Properties predicted by machine learning for materials that may not exist

We ran ML-r2SCAN+rVV10 on non-crystalline Sr₀.₆₇Ge₀.₂₂W₀.₁₁Ox (remark: a learned potential made the glass) and found that its average number of nearest neighbors per cation is 5.79.